Machine-learning estimates, not calculations

According to estimated HSE06, Mo migration by the interstitial mechanism in SnO [P4/nmm] (tetragonal, charge +2) has an energy barrier for diffusion (excluding formation) of 1.04 eV.
According to surrogate HSE06, the -2 state of C on interstitial sites in ZnO (wurtzite) has an energy barrier for diffusion (excluding formation) of 1.56 eV.
At the surrogate r2SCAN level, Br migration by the vacancy mechanism in TiO2 [I41/amd] (anatase, on O's site, paired with a vacancy of O, charge +3) shows a migration barrier of 1.96 eV.
At the ML-predicted r2SCAN level, mobile interstitial P in charge state +3 in SiC (3C) shows a long-range migration barrier of 2.48 eV.